The point defect Sb_O in CaMoO₄ (calcium molybdenum oxide) in I4₁/a (Δμ at the growth limit of lowest defect ΔH_f) was studied in ML-r²SCAN with HSE06 band edges (remark: further charges may be stable), where its defect formation enthalpy with the Fermi energy at midgap equals 3.3 eV.
The point defect Cuᵢ in YGaO₃ (yttrium gallium oxide) in Pnma was studied in an ML model of the study of a defect (r²SCAN, against HSE06's band edges) (remark: further charges may be stable), where its energy of formation of the defect with the Fermi energy at the gap centre, in the growth limit that favours it equals 4.4 eV.